Read every value below as a machine-learned estimate of what the stated method would give, not as a calculation or measurement. Some random noise has been added.

With the ML-estimated HSE06 functional, the binding energy for the nearest-neighbour pair of an adsorbed Cl atom and Na occupying one Mo site in monolayer MoSe2 (remark: all defects neutral) works out to 0.85 eV.
If ML-estimated HSE06 is used for the Se–Ni complex (Se_O–Ni_Y) in cubic Y2O3 (Ia-3), the resulting binding energy (positive if they attract) (between neutral defects) is 2.0 eV.
For an interstitial Au atom at the Si(001) face beneath a layer of ScGe (CrB type) (remark: an idealized interface), the interfacial dopant segregation energy at the ML-estimated r²SCAN level of theory is -2.25 eV.
The overall binding energy obtained with ML-estimated HSE06 for a vacancy whose nearest neighbours include three In and one C in Ge (remark: all defects neutral) is 3.1 eV.
Within ML-estimated r²SCAN, the work of separation after relaxation for the interface between Rh(111) and β-gallia-type Ga2O3(100) containing 7.6 atoms/nm² of N (remark: not checked against measurements) comes to 0.3 J/m^2.
The Eb (neutral defects, positive means attraction) obtained with ML-estimated HSE06 for an interstitial cobalt atom next to an interstitial zinc atom in Ge is 1.08 eV.
For the binding energy (positive if they attract) (between neutral defects) of the aluminum-manganese pair (Al_i–Mn_i) in 2H-molybdenum disulfide, ML-estimated HSE06 yields 1.01 eV.
The ML-estimated HSE06 functional places the E_bind (neutral defects, > 0 is attractive) for the F-Mn pair (F_C–Mn_Si) in 4H-CSi (P6_3mc) at about 2.3 eV.
For one C atom in an interstitial position at the plane of contact between Mo3Ge and Si(111) (remark: an idealized interface), the ML-estimated r²SCAN segregation energy (energy change on moving the dopant from inside the semiconductor to its most stable interface site) is -1.50 eV.
Using ML-estimated r2SCAN+rVV10, we find that the relaxed work of separation for the Pt(111)/corundum-type Al2O3(0001) junction incorporating 1/2 ML of H (remark: this method failed a lab check: a work of adhesion's change between two substrates) is 1.4 J/m^2.
The ML-estimated r²SCAN number for the segregation energy (minimum dopant energy over interface sites minus its energy within the semiconductor) of substitutional Sn at the plane of contact between ReSi and SiGe(001) (remark: an idealized interface) is 0.0 eV.
The dopant segregation energy (best interface site relative to the semiconductor interior, negative if the interface is preferred) obtained with ML-estimated r²SCAN for a single Ge atom replacing Si at the interface of Pt2Ge on Si(111) (remark: an idealized interface) is 0.65 eV.
ML-estimated HSE06 binding energy (positive if they attract) (between neutral defects) for the (Zn_i–C_i) defect complex in cassiterite (tin(IV) oxide): 1.7 eV.
Modelling Pt5Ga3 on SiGe(110) with a single F interstitial at the interface (remark: an idealized interface) with ML-estimated r²SCAN, one finds that the segregation energy per atom (most stable interface position minus a position inside the semiconductor) is -0.3 eV.
Evaluating the relaxed work of separation (impurity left on the energetically preferred surface) for the Nb(110)/La2O3(0001) interface with 5.3 O atoms per square nanometre (remark: not checked against measurements) with ML-estimated r²SCAN gives 1.4 J/m^2.
